## In2ZnSe4 (I-42m), neutral vacancy on the Zn sublattice, μ_Zn at the Zn-rich limit
ML-r²SCAN+rVV10 results
ΔEf: 3.36 eV

## GaAuSr(100) surface (P213)
ML-r2SCAN results
WF: 3.11 eV

## EuCaMnTe3 (P3)
ML-HSE06 results
electronic dielectric constant: 6.72

## YTh2SiPt12 (Cm)
ML-r2SCAN results
plasma energy: 2.95 eV